Output of a DFT surrogate (not calculations):

When Nb3SbBr7 (space group P3m1, trigonal) is calculated with ML-r2SCAN and r2SCAN+rVV10, the electronic zero-frequency reflectivity R(0) is 0.202.
When FeTi3LuTeO10 (space group P-31c, trigonal) is calculated with ML-HSE06, the electronic zero-frequency reflectivity R(0) is 0.158.
We ran ML-HSE06 on MnCs3F7 (space group P4/mbm, tetragonal) and found that its electronic zero-frequency reflectivity R(0) is 0.0435.
We ran ML-r2SCAN and r2SCAN+rVV10 on SnHgS (space group P3m1, trigonal) and found that its electronic zero-frequency reflectivity R(0) is 0.269.